Estimated by a model fitted to DFT

We ran ML-r2SCAN+rVV10 on Ti3Al(10-10) (P63/mmc) covered by Fe(100) (Im-3m) and found that its work of separation W_sep is 4.8 J/m^2.

We ran ML-r2SCAN+rVV10 on Li(110) on ZrC(110) (remark: this method has passed no lab check, and failed one on pairs that react) and found that its work of separation W_sep is 2.3 J/m^2.

We ran ML-r2SCAN+rVV10 on GeS(100) (Pnma) covered by Sr2Sn(101) (Pnma) and found that its work of separation W_sep is 1 J/m^2.

When FeNi3(111) (Pm-3m) covered by CoSi2(111) (Fm-3m) is calculated with ML-r2SCAN+rVV10, the work of separation W_sep is 4 J/m^2.

When Co2MnGa(110) (Fm-3m) covered by Re(10-10) (P63/mmc) is calculated with ML-r2SCAN+rVV10, the work of separation W_sep is 4.8 J/m^2.

When NdTe(100) (Fm-3m) covered by ZrW2(110) (Fd-3m) is calculated with ML-r2SCAN+rVV10, the work of separation W_sep is 2.3 J/m^2.

When Ag2BaGeS4(001) (I-42m) covered by BaNiO3(11-20) (P63/mmc) is calculated with ML-r2SCAN+rVV10, the work of separation W_sep is 0.6 J/m^2.

When Fd-3m YNi2(100) on Fm-3m InTe(100) is calculated with ML-r2SCAN+rVV10, the work of separation W_sep is 2.1 J/m^2.

When Fm-3m Al(110) on Pna21 BeSiN2(010) is calculated with ML-r2SCAN+rVV10 (remark: this method failed a lab check: work of separation), the work of separation W_sep is 1.9 J/m^2.

When IrGe(101) (Pnma) covered by SrPd5(10-10) (P6/mmm) is calculated with ML-r2SCAN+rVV10, the work of separation W_sep is 3.1 J/m^2.

When Nb3Te4(10-10) (P63/m) covered by CuSe2(010) (Pnnm) is calculated with ML-r2SCAN+rVV10, the work of separation W_sep is 1.2 J/m^2.

When MgAu(100) (Pm-3m) covered by NbN(100) (Fm-3m) is calculated with ML-r2SCAN+rVV10, the work of separation W_sep is 2.5 J/m^2.